Surrogate-model predictions

baddeleyite-type HfO₂, P_{Hf}-W_{Hf} associate by ML-estimated HSE06 (remark: shallow levels aren't counted) -> transition level above valence band (+3/+2) 2.87 eV